Surrogate-model predictions

monoclinic HfO2 (space group P21/c), Sn on Hf's site next to interstitial K | ML-estimated HSE06 (remark: shallow levels aren't counted) | thermodynamic +1/-1 level above the valence band: 4.25 eV